| compound | theory | remark | Young's modulus [GPa] |
|---|---|---|---|
| amorphous (La2O3)0.25(ZrO2)0.412(TiO2)0.338 | ML-r2SCAN+rVV10 | a learned potential made the glass | 104 |
| amorphous (TeO2)0.628(Ta2O5)0.163(TiO2)0.209 | ML-r2SCAN+rVV10 | a learned potential made the glass | 64 |
| amorphous (SnO2)0.554(Al2O3)0.205(GeO2)0.241 | ML-r2SCAN+rVV10 | a learned potential made the glass | 129 |
| amorphous Lu0.64Si0.27Hf0.09O0.688N0.661 | ML-r2SCAN+rVV10 | a learned potential made the glass | 132 |
| amorphous Al91Sc9 oxide | ML-r2SCAN+rVV10 | a learned potential made the glass | 157 |
| amorphous Si87Ca13 oxynitride with 5% N | ML-r2SCAN+rVV10 | a learned potential made the glass | 73 |
| amorphous Ag5Te88Se7 (at.%) | ML-r2SCAN+rVV10 | a learned potential made the glass | 21.5 |
| amorphous Si0.54Ba0.26Zr0.2O0.87N0.58 | ML-r2SCAN+rVV10 | a learned potential made the glass | 87 |